Estimated by a model fitted to DFT

* wurtzite zinc oxide, P substitutional on O neighboring a native Zn interstitial: ML-estimated DFT-HSE06 binding energy Eb (P_O× + Znᵢ•• ⇌ (P_O–Znᵢ)••, positive means attraction) 0.74 eV